Estimated by a model fitted to DFT

When the (W_C + Li_i) complex in 4H-SiC is calculated with estimated DFT-HSE06 (remark: shallow levels aren't counted), the (+/0) defect level above the top of the valence band is 2.79 eV.